These calculated values have been blurred a little, so none is exact

Formula, Space group, Case, Functional, Thermodynamic charge transition level (0/-1) from the valence band [eV]
α-Al2O3, R-3c, substitutional Hf on the Al site adjacent to an empty O lattice site, approximate HSE06, 6.34